Estimated by a model fitted to DFT

1. GeO2 (P3121), Mn in interstitial configuration in charge state +1, α-quartz: ML-r2SCAN migration barrier 0.3 eV
2. ZnSe (F-43m), titanium migration by the interstitial mechanism, zinc-blende, charge +1: ML-predicted r2SCAN migration barrier 1.34 eV
3. ZnTe (F-43m), H migration by the interstitial mechanism, zinc-blende, charge -1: ML-r2SCAN kinetic barrier to long-range diffusion 0.87 eV
4. Si3N4, +1 state of Ti interstitial, β-phase: estimated r2SCAN migration energy 0.94 eV
5. HfO2 (P21/c), migration of interstitial N, monoclinic, charge +3: surrogate r2SCAN kinetic barrier to long-range diffusion 1.55 eV
6. zinc-blende AlAs, Ni on interstitial sites in the +1 charge state: ML-estimated r2SCAN hopping barrier for long-range diffusion 0.33 eV
7. silicon, Cr_Si bound to a nearest-neighbour Si vacancy carrying total charge +1: estimated r2SCAN kinetic barrier to long-range diffusion 1.5 eV
8. zinc-blende GaP, diffusing Ni interstitials in charge state +2: ML-r2SCAN migration energy 0.78 eV